Estimates, from a fitted model

# ML-estimated formation enthalpy per atom [eV/atom]; ML-estimated thermal conductivity [W/(m K)]
KCuI3 = -0.8, 0.460
CaPbF4 = -3.2, 1.61
As2P = -0.02, 8.7
In2GaBi3S9 = -0.55, 0.67
Gd5Si2HO12 = -3.5, 2.02
Al(HS)3 = -0.58, 2.43
Al3Ru = -0.53, 9.8
Zr3Cd3Ni7 = -0.34, 13.3
Lu3O7Ta = -3.7, 1.37
SrHgF3 = -2.9, 1.36